According to ML-r²SCAN with HSE06 band edges, a ScIr/ZnO (000-1) Schottky contact (remark: this method failed a lab check) has an electron injection barrier of 0.1 eV.

At the ML-r²SCAN with HSE06 band edges level, ZrRu2 on β-Ga2O3(100) (remark: this method failed a lab check) shows an electron injection barrier of 0.2 eV.

At the ML-r²SCAN with HSE06 band edges level, a RhGe/Ge (110) Schottky contact (remark: this method failed a lab check) shows an electron injection barrier of 0.6 eV.

According to ML-r²SCAN with HSE06 band edges, a Ti2In5/AlGaN2 (0001) Schottky contact (remark: this method failed a lab check) has an electron injection barrier of 1.4 eV.

According to ML-r²SCAN with HSE06 band edges, a VNi2/Si (110) Schottky contact, with Se segregation (remark: this method failed a lab check) has an electron injection barrier of 0.4 eV.

According to ML-r²SCAN with HSE06 band edges, MoN on 6H-SiC(0001) (remark: this method failed a lab check) has an electron injection barrier of 1.1 eV.

At the ML-r²SCAN with HSE06 band edges level, Ti5Sn3 on Ge(110) (remark: this method failed a lab check) shows an electron injection barrier of 0.6 eV.

According to ML-r²SCAN with HSE06 band edges, a ScNi/AlGaN2 (10-10) Schottky contact (remark: this method failed a lab check) has an electron injection barrier of 1.5 eV.

At the ML-r²SCAN with HSE06 band edges level, a Nb3Sb/Ge (110) Schottky contact (remark: this method failed a lab check) shows an electron injection barrier of 0.5 eV.

According to ML-r²SCAN with HSE06 band edges, a ZrPt3/Cd2SeTe (001) Schottky contact (remark: this method failed a lab check) has an electron injection barrier of 0.1 eV.

At the ML-r²SCAN with HSE06 band edges level, a Eu/4H-SiC (000-1) Schottky contact (remark: this method failed a lab check) shows an electron injection barrier of 2.4 eV.

At the ML-r²SCAN with HSE06 band edges level, a Re2P/InGaP2 (110) Schottky contact (remark: this method failed a lab check) shows an electron injection barrier of 0.7 eV.

According to ML-r²SCAN with HSE06 band edges, a TiPt8/CdSe (000-1) Schottky contact (remark: this method failed a lab check) has an electron injection barrier of 0.2 eV.

At the ML-r²SCAN with HSE06 band edges level, an AuPb3/AlGaN2 (10-10) Schottky contact (remark: this method failed a lab check) shows an electron injection barrier of 2.0 eV.

According to ML-r²SCAN with HSE06 band edges, TiCu2Al on O-terminated diamond(110) (remark: this method failed a lab check) has an electron injection barrier of 3.3 eV.

At the ML-r²SCAN with HSE06 band edges level, Pt7Cu on AlGaN2(000-1) (remark: this method failed a lab check) shows an electron injection barrier of 2.2 eV.